Machine-learning estimates, not calculations

rhombohedral LaAlO3, nearest-neighbor pair of silicon substituting for lanthanum and a Ca_Al substitution
functional: estimated HSE06
neutral complex dissociation energy: 5.02 eV